- orthorhombic BaP6N12H4 [Cmce]: ML-DFT-r2SCAN vibrational free energy (1000 K) -30 meV/atom